Estimates from a network trained on simulations for materials that may not exist.

MgZn2WN4 (No. 31)
functional: ML-r2SCAN meta-GGA
maximum shear piezoelectric response d_shear: 7.4 pC/N

AlO (P41212)
functional: ML-r2SCAN meta-GGA
maximum shear piezoelectric response d_shear: 0.93 pC/N

ZrCl2 (R3m)
functional: ML-r²SCAN+rVV10 and r²SCAN
maximum shear piezoelectric response d_shear: 2.23 pC/N

Li2CaCO4 (No. 121)
functional: ML-r2SCAN meta-GGA
maximum shear piezoelectric response d_shear: 21.9 pC/N

ordered Mg0.5Cd0.5Se (No. 156)
functional: ML-r²SCAN+rVV10 and r²SCAN
maximum shear piezoelectric response d_shear: 14.1 pC/N

ScBTe3 (No. 9)
functional: ML-r2SCAN meta-GGA
maximum shear piezoelectric response d_shear: 15.5 pC/N

La3NiGeS7 (No. 111)
functional: ML-r²SCAN+rVV10 and r²SCAN
maximum shear piezoelectric response d_shear: 25.7 pC/N

Ce(HTiO2)3 (R3m)
functional: ML-r²SCAN+U and HSE06
maximum shear piezoelectric response d_shear: 18.9 pC/N

Zn3MnS4 (No. 156)
functional: ML-r²SCAN and HSE06
maximum shear piezoelectric response d_shear: 4.4 pC/N

LaAgMgF6 (No. 102)
functional: ML-r2SCAN meta-GGA
maximum shear piezoelectric response d_shear: 5.4 pC/N

SrMg2CrN4 (No. 31)
functional: ML-r2SCAN meta-GGA
maximum shear piezoelectric response d_shear: 16.1 pC/N

CaBeSi2As4 (No. 82)
functional: ML-r2SCAN meta-GGA
maximum shear piezoelectric response d_shear: 42 pC/N